Estimates, from a fitted model

ML-estimated bulk modulus [gigapascals]:
Au₅I₂₁Pr₂ = 14
In₄Os = 80
YPdVO6 (C2/c) = 140
AsO₅RbV = 51
PbS₂Zr = 60
H₃S = 4.8
As₂O₈Sn₃ = 45
Cl₂MoO₂ = 19
Dy₆S = 52
Bi₀.₉₄Sb₀.₀₆ = 35
C₂CdO₂ = 61
Sb2OSe2 = 35
BiBrI₆Sc₂Se = 18
NbV2N3 = 280
K₀.₅Na₀.₅F = 39
Rb₂₄Si₁₃₆ = 80
Ni0.08Fe0.97S = 76
Au₃Pt = 200
Mo3Sb3.77Te3.23 = 90
Cs₂H₁₄Si₃ = 8
SrNiGe2O6 = 110
ZnIn4 = 43
Ca₂CrCu₂O₂S₂ = 80
Ba2Mg3Ni2 = 28